According to ML-DFT-r2SCAN, the (10-11) facet of La2Th3 [R-3m] has an electron work function of 3.16 eV. According to ML-r²SCAN+rVV10 with HSE06 band edges, 1L-MoSSe (S side down) contacted by VS2 (remark: this method failed a lab check) has an n-SBH of 1.11 eV. According to ML-r²SCAN+rVV10 with HSE06 band edges, a film of orthorhombic SiS2 (010) on orthorhombic YF3 (010) has a valence band offset (SiS2 relative to YF3) of 3.84 eV. According to ML-r²SCAN+rVV10, CuCrSnS3 [Pnma] (remark: without LO-TO splitting) has a highest optical phonon frequency at Γ of 365 cm^-1.